compound	space group	method	estimated E_g [eV]
Ba₄HfAs₄H₄IBr₇	No. 14	ML-DFT-HSE06	1.9
PbY₂S₄ (lead yttrium sulfide)	No. 62	ML-DFT-HSE06	3.0
ScBi(BO3)2	R-3	ML-G0W0 with spin-orbit coupling	5.5
RbNaNiAs2	Cmcm	ML-G0W0 with spin-orbit coupling	0.9
SnGe₂O₆	No. 124	ML-G0W0 with spin-orbit coupling	3.8
Cu2Ti2O5	C2/m	ML-DFT-HSE06	2.4
Rb₂KBaF₅ (rubidium potassium barium fluoride)	No. 123	ML-DFT-HSE06	7.4
Cu₃IrS₃ (copper iridium sulfide)	No. 163	ML-DFT-HSE06	0.2
Fr₃Bi₂Cl₉ (francium bismuth chloride)	No. 164	ML-DFT-HSE06	3.8
Cu₂AgPd₄Pt₈Au₁₂	No. 150	ML-DFT-HSE06	0.0
CdWN₂ (cadmium tungsten nitride)	No. 160	ML-GW (G0W0 from r2SCAN)	0.4
Zn₂UO₅ (zinc uranium oxide)	No. 13	ML-HSE06+D3	3.7